compound & method & remark & Young's modulus [GPa] \\
\hline
La0.86Si0.14Ox glass & ML-r²SCAN+rVV10 & a learned potential made the glass & 78 \\
Al0.9Sc0.07Si0.03Ox glass & ML-r²SCAN+rVV10 & a learned potential made the glass & 155 \\
W0.58Ni0.32Ti0.07Al0.03 glass & ML-r2SCAN & a learned potential made the glass; the modulus is about 15% above a fully relaxed glass's & 188 \\
amorphous Sb45In30Te25 & ML-r²SCAN+rVV10 & a learned potential made the glass & 33 \\
Ga0.8Ba0.11Ge0.09Ox glass & ML-r²SCAN+rVV10 & a learned potential made the glass & 91 \\
amorphous As25Ta6Si9Se60 & ML-r²SCAN+rVV10 & a learned potential made the glass & 16 \\
amorphous B36N53Si11 at 1.925 g/cm³ & ML-r²SCAN+rVV10 & a learned potential made the glass & 114 \\
amorphous Hf48Ca43Zr9 oxide & ML-r²SCAN+rVV10 & a learned potential made the glass & 107 \\
Sn0.64In0.29Al0.07Ox glass & ML-r²SCAN+rVV10 & a learned potential made the glass & 124 \\
W0.53Nb0.47 glass & ML-r2SCAN & a learned potential made the glass; the modulus is about 15% above a fully relaxed glass's & 157 \\
Ge0.39Si0.31Al0.3Ox glass & ML-r²SCAN+rVV10 & a learned potential made the glass & 67 \\
amorphous Ta49Ti38Sr13 oxide & ML-r²SCAN+rVV10 & a learned potential made the glass & 92 \\
Hf0.56Mo0.44 glass & ML-r2SCAN & a learned potential made the glass; the modulus is about 15% above a fully relaxed glass's & 102 \\
amorphous Fe68Co16Bi16 & ML-r2SCAN & a learned potential made the glass; the modulus is about 15% above a fully relaxed glass's & 94 \\
Si0.42Sn0.32Zn0.26Ox glass & ML-r²SCAN+rVV10 & a learned potential made the glass & 86 \\
amorphous Ni66P22Co12 & ML-r2SCAN & a learned potential made the glass; the modulus is about 15% above a fully relaxed glass's & 124 \\